Task: estimate the ML-r2SCAN result for Rh5In4Sn (space group P4/mmm).
Answer: estimated electronic band gap 0.00 eV

Task: estimate the ML-r2SCAN result for Cs2RbZn3Ga3F18 (space group P-1).
Answer: estimated electronic band gap 5.31 eV

Q: What does ML-r2SCAN give for YCo2NiZn2 (space group Cmmm)?
A: The estimated electronic band gap is 0.00 eV.

Task: estimate the ML-r2SCAN result for BaPdCoMg2 (space group P4/nmm).
Answer: estimated electronic band gap 0.00 eV

Task: estimate the ML-r²SCAN+rVV10 result for Cs2LiAlBr6 (space group Fm-3m).
Answer: estimated electronic band gap 3.16 eV

Q: What does ML-r²SCAN+rVV10 give for Bi17As2 (space group C2/m)?
A: The estimated electronic band gap is 0.00 eV.

Q: What does ML-r²SCAN+rVV10 give for Ce4SeS5 (space group C2/m)?
A: The estimated electronic band gap is 0.00 eV.

Task: estimate the ML-r2SCAN result for Ti2BeSc (space group P4/mmm).
Answer: estimated electronic band gap 0.00 eV

Task: estimate the ML-r²SCAN+rVV10 result for Sb2AsP (space group R3m).
Answer: estimated electronic band gap 0.00 eV

Task: estimate the ML-r2SCAN result for HfZn6Ga2Rh4 (space group P4/mmm).
Answer: estimated electronic band gap 0.00 eV

Task: estimate the ML-r²SCAN+rVV10 result for La2NiGa (space group P2_1/m).
Answer: estimated electronic band gap 0.00 eV

Q: What does ML-r²SCAN+rVV10 give for CuAu2SnTe4 (space group I-42m)?
A: The estimated electronic band gap is 0.00 eV.

Task: estimate the ML-r²SCAN+rVV10 result for Sc6Sb7Br (space group Cmcm).
Answer: estimated electronic band gap 0.00 eV

Task: estimate the ML-r2SCAN result for Sr3Pd2Nb2 (space group Pbcm).
Answer: estimated electronic band gap 0.00 eV

Task: estimate the ML-r2SCAN result for Cs2RbIn6Ga2As9 (space group R3m).
Answer: estimated electronic band gap 0.15 eV

Q: What does ML-r2SCAN give for Ca6YIn2Ga3Sn6 (space group Cmmm)?
A: The estimated electronic band gap is 0.00 eV.